# Machine-learning estimates for possibly hypothetical materials

## HgRh2Se4 [Fd-3m], P atom occupying a Se lattice site (PSe)
ML-r²SCAN with HSE06 band edges results
remark: further charges may be stable
charge-state transition level (0/−) referenced to the VBM: 0.29 eV